amorphous La0.46Si0.42Mg0.12O1.159N0.327 | ML-r2SCAN+rVV10 (remark: a learned potential made the glass) | density (d): 4.80 g cm⁻³